Estimated by a model fitted to DFT

[estimated r2SCAN+rVV10] SrZnF₄ (112) covered by KPrO₂ (101̄4): work of interfacial separation = 0.98 J/m^2
[estimated r2SCAN+rVV10] Fm-3m HfO2(111) on P63/mmc MnTe(0001): work of interfacial separation = 0.27 J/m^2
[estimated r2SCAN+rVV10] SrY₂O₄ (100) covered by AlB2-type YSi₂ (112̄0) (remark: this method failed a lab check: work of separation): work of interfacial separation = 0.67 J/m^2
[estimated r2SCAN+rVV10] Im-3m Mo(110) on Pnma CaZrO3(100) (remark: this method failed a lab check: work of separation): work of interfacial separation = 2.12 J/m^2
[estimated r2SCAN+rVV10] P4/mmm CoPt(100) on P63/mcm Ti5Si3(10-11): work of interfacial separation = 4.89 J/m^2
[estimated r2SCAN+rVV10] BaPdS₂ (110) covered by SrIn₂O₄ (100): work of interfacial separation = 1.17 J/m^2
[estimated r2SCAN+rVV10] Hf₃Ge₂ (100) covered by Al (100): work of interfacial separation = 2.91 J/m^2
[estimated r2SCAN+rVV10] PbS (100) covered by TaIr₃ (110) (remark: this method failed a lab check: work of separation): work of interfacial separation = 2.45 J/m^2
[estimated r2SCAN+rVV10] TaSi₂ (101̄0) covered by Ti₂Se (100): work of interfacial separation = 3.59 J/m^2
[estimated r2SCAN+rVV10] Im-3m Ra(110) on I4/mcm V5Si3(110): work of interfacial separation = 1.81 J/m^2
[estimated r2SCAN+rVV10] Zr₃GeO₈ (001) covered by YbHg (100) (remark: this method failed a lab check: work of separation): work of interfacial separation = 3.39 J/m^2
[estimated r2SCAN+rVV10] Fm-3m NdS(100) on Pa-3 PdAs2(100): work of interfacial separation = 1.61 J/m^2